Estimates for ideal, clean interfaces

According to ML-predicted r2SCAN+rVV10, Cu2CdSnTe4(001) on top of tetragonal germanium dioxide (100) has a separation work of 0.38 J m-2.
According to ML-predicted r2SCAN+rVV10, scandium monotelluride (10-10) on top of hexagonal cadmium sulfide (10-10) (remark: this method failed a lab check: work of separation) has a separation work of 0.62 J m-2.